Estimates for ideal, clean interfaces

ML-estimated r²SCAN+rVV10 predicts that P63/mmc Ti(10-11) on I41md TaAs(103) has a work of separation of 3.97 J/m².
ML-estimated r²SCAN+rVV10 gives Fm-3m PtIn2(111) on Fm-3m Cu(100) a work of separation of 2.08 J/m².
ML-estimated r²SCAN+rVV10 gives the cubic LaPt2 (110)/tetragonal FePt (101) interface a work of separation of 2.93 J/m².
ML-estimated r²SCAN+rVV10 gives the monoclinic NbSb2 (10-1)/L10 NbIr (101) interface a work of separation of 2.57 J/m².
ML-estimated r²SCAN+rVV10 gives the orthorhombic SrSn (010)/tetragonal Co2B (211) interface a work of separation of 1.84 J/m².
ML-estimated r²SCAN+rVV10 predicts that the cubic Cs2PbCl6 (100)/cubic RbCaF3 (100) interface has a work of separation of 0.19 J/m².
ML-estimated r²SCAN+rVV10 gives the zircon-type HfSiO4 (101)/cubic Li3Sb (110) interface a work of separation of 1.55 J/m².
ML-estimated r²SCAN+rVV10 predicts that the α-MoGe2 (101)/cubic Sc4C3 (110) interface (remark: this method failed a lab check: work of separation) has a work of separation of 2.69 J/m².
ML-estimated r²SCAN+rVV10 gives the cubic ScAl3 (110)/CsCl-type SmRh (110) interface a work of separation of 2.71 J/m².
ML-estimated r²SCAN+rVV10 predicts that Pm-3m LaPd3(110) on Pnma SrSnO3(001) (remark: this method failed a lab check: work of separation) has a work of separation of 2.45 J/m².
ML-estimated r²SCAN+rVV10 predicts that the C49 ZrSi2 (010)/aragonite-type LaBO3 (101) interface (remark: this method failed a lab check: work of separation) has a work of separation of 1.43 J/m².
ML-estimated r²SCAN+rVV10 predicts that the δ-Ni2Si (001)/monoclinic MgWO4 (110) interface (remark: this method failed a lab check: work of separation) has a work of separation of 1.21 J/m².
ML-estimated r²SCAN+rVV10 gives the delafossite PtCoO2 (01-12)/cubic SrF2 (110) interface (remark: this method failed a lab check: work of separation) a work of separation of 0.71 J/m².
ML-estimated r²SCAN+rVV10 predicts that the tetragonal MgH2 (110)/hexagonal Sc2O2S (0001) interface has a work of separation of 0.76 J/m².
ML-estimated r²SCAN+rVV10 gives P41212 SiO2(001) on I-42d CaGeN2(001) a work of separation of 3.03 J/m².
ML-estimated r²SCAN+rVV10 predicts that the cubic YZn (100)/B2 VTc (111) interface has a work of separation of 4.06 J/m².
ML-estimated r²SCAN+rVV10 predicts that the cubic Li2Te (110)/cubic BaO (100) interface has a work of separation of 0.48 J/m².
ML-estimated r²SCAN+rVV10 predicts that the C40 TaGe2 (0001)/tetragonal CoGa3 (111) interface has a work of separation of 2.32 J/m².
ML-estimated r²SCAN+rVV10 predicts that P63/mmc K3Bi(0001) on F-43m GaSb(110) has a work of separation of 0.35 J/m².
ML-estimated r²SCAN+rVV10 predicts that the hexagonal MoC (10-10)/tetragonal CuAlS2 (110) interface (remark: this method failed a lab check: work of separation) has a work of separation of 1.44 J/m².
ML-estimated r²SCAN+rVV10 predicts that the hexagonal Nb3Se4 (10-10)/fcc Rh (111) interface has a work of separation of 2.18 J/m².
ML-estimated r²SCAN+rVV10 gives the cubic Na2S (111)/tetragonal LaCuOSe (102) interface a work of separation of 0.45 J/m².
ML-estimated r²SCAN+rVV10 gives the orthorhombic VB (001)/hexagonal Mg (0001) interface a work of separation of 2.74 J/m².
ML-estimated r²SCAN+rVV10 gives the tetragonal Ti4O5 (100)/orthorhombic Ni2Ge (100) interface a work of separation of 2.69 J/m².